# A fitted model's guesses for real and hypothetical materials (not simulated directly)

When the ZnSeTe (31.25% Te)/In0.5Al0.3125Ga0.1875As0.125P0.875 heterojunction (substrate: GaAs(001)) is calculated with ML-HSE06+SOC (remark: this method failed a lab check), the valence band offset of the first layer with respect to the second layer is 0.22 eV.

We ran ML-r²SCAN+rVV10 with HSE06 band edges on Al2O3(11−20) (corundum type) covered by Al3Sc(111) and found that its Ec − EF at the interface is 2.88 eV.